Compound	Space group	Case	Functional	Remark	Result
monolayer WSSe (S side down) on Ru(10-11)	-	-	ML-r2SCAN+rVV10 with HSE06 band edges	this method failed a lab check	electron barrier 0.74 eV
Zn0.3125Cd0.6875Se/CdS0.125Se0.875 on AlSb(110)	-	-	ML-HSE06 + SOC	this method failed a lab check	electron barrier from the first layer into the second -0.05 eV
CoCu(0 0 1) surface	Pnma, no. 62	-	ML-DFT-r2SCAN	-	surface energy 1.86 J/m2
MgNi<sub>3</sub>O<sub>4</sub>	P2<sub>1</sub>/m, no. 11	-	ML-r2SCAN+U	-	electron effective mass 2.20 m_e
non-crystalline S-Te-Sb-Ge-Si (32 at.% Te, 17 at.% Sb, 13 at.% Ge and 5 at.% Si, balance S)	-	-	an ML model of a learned potential	-	density 4.32 g/cm³
WNi<sub>4</sub> on H-terminated diamond(110)	-	-	ML-r2SCAN with HSE06 band edges	this method failed a lab check	electron barrier 4.91 eV
chalcopyrite Ga<sub>2</sub>SbAs	-	-	ML-r2SCAN and r2SCAN+rVV10	-	electronic permittivity 13.3
non-crystalline SiMgON (33.4 at.% Si, 4.1 at.% Mg, 45.6 at.% O and 16.9 at.% N)	-	-	ML-DFT-r2SCAN	a learned potential made the glass	predicted gap with tail states 3.73 eV
Sc<sub>2</sub>Sn<sub>2</sub>O<sub>5</sub>	R-3m, no. 166	-	ML-r2SCAN+rVV10	-	formation energy -2.61 eV/atom
SrCa<sub>7</sub>Mn<sub>8</sub>O<sub>21</sub>	P1, no. 1	-	ML-r2SCAN+U	-	predicted band gap 0.08 eV
amorphous Si78Sc22 oxynitride with 11% N	-	-	ML-DFT-r2SCAN	a learned potential made the glass	predicted gap with tail states 3.64 eV
TlI2	I41/a	(001) surface, from the bulk band edges	ML-r2SCAN+rVV10	-	ionization potential 6.38 eV
non-crystalline Te-Ge-In-Se (29 at.% Ge, 16 at.% In and 8 at.% Se, balance Te)	-	-	ML-DFT-r2SCAN	a learned potential made the glass	static dielectric constant 25.9
Ba2ScTaSi2O10	P-1	-	ML-DFT-HSE06	-	electronic permittivity 3.34
orthorhombic MgTi<sub>2</sub>O<sub>5</sub>(001) covered by cubic SrPd<sub>2</sub>(111)	-	-	ML-r2SCAN+rVV10 with HSE06 band edges	this method failed a lab check	electron barrier 0.49 eV
ErCr<sub>2</sub>Ge<sub>2</sub>	I4/mmm, no. 139	chromium–erbium anti-site defect pair, charge: 0	ML-DFT-r2SCAN	-	energy to exchange two nearby atoms 2.63 eV
Bi<sub>3</sub>Zr<sub>4</sub>	R-3m, no. 166	-	ML-r2SCAN+rVV10	-	mean linear thermal expansion at 300 K 10.1 ppm/K
Ag(111)/PbF<sub>2</sub>(111) (fluorite type) interface	-	-	ML-r2SCAN+rVV10	this method failed a lab check	work of separation 0.55 J/m²
Mg<sub>4</sub>RhGe	C2/c, no. 15	-	ML-DFT-r2SCAN	-	predicted band gap 0.00 eV
LuAu<sub>2</sub>Ge<sub>2</sub>	P4/m, no. 83	-	ML-DFT-r2SCAN	-	plasma frequency 3.93 eV
In2Te2Se	P31m	-	ML-DFT-r2SCAN	-	shear modulus 10.5 GPa
Ba<sub>2</sub>Na<sub>2</sub>YCu<sub>4</sub>O<sub>11</sub>	P4/mmm, no. 123	-	ML-DFT-HSE06	-	predicted band gap 0.00 eV
single-layer PdS<sub>2</sub> in contact with Tl(10-10)	-	-	ML-r2SCAN+rVV10	-	unrelaxed work of separation 0.47 J/m²
Sr2SeS	R-3m	Se on Sr's site	ML-DD-RSH-CAM	further charges may be stable	transition level above valence band (+1/0) 1.03 eV
InGaAs (18.75% In)/InAlAs (50% In) heterostructure, (110) orientation, at the in-plane lattice constant of GaAs	-	-	ML-HSE06 + SOC	this method failed a lab check	electron barrier from the first layer into the second 0.18 eV
HfSi/a-HfO<sub>2</sub> interface	-	-	ML-DFT-r2SCAN	a learned potential made the glass	unrelaxed work of separation 2.54 J/m²
Cs3KTa2SiBi2O12	P-1	-	ML-r2SCAN+rVV10	-	electron effective mass 1.44 m_e
Sc<sub>2</sub>PdAu<sub>8</sub>(1 1 3) surface	P4/mmm, no. 123	-	ML-DFT-r2SCAN	-	work function 4.62 eV
Ir3Ti on amorphous ZrO2 with 7 O/nm² between them	-	-	ML-DFT-r2SCAN	a learned potential made the glass; this method failed a lab check	effective work function 5.21 eV
orthorhombic ScAlN<sub>2</sub>(100) [wurtzite (11-20)]/α-Cr<sub>2</sub>O<sub>3</sub>(01-12) heterointerface	-	-	ML-r2SCAN+rVV10 with HSE06 band edges	-	valence offset (film less substrate) 0.89 eV
BaMgSiTe<sub>4</sub>(3 1 1) surface	Ama2, no. 40	-	ML-r2SCAN+rVV10	-	surface energy 0.42 J/m2
ZrNbSi<sub>2</sub>	Pmn2<sub>1</sub>, no. 31	-	ML-r2SCAN, quasi-harmonic to first order	-	mean linear thermal expansion at 300 K by r2SCAN 7.1 10⁻⁶/K